| formula | functional | remark | ΔVT [V] |
|---|---|---|---|
| amorphous SiO2/HfO2 interface modified by an oxide layer of 50 at.% Ce and 50 at.% Nb on a cation basis | ML-r²SCAN | a learned potential made the glass; this method failed a lab check; the HfO2 is largely crystalline | -0.44 |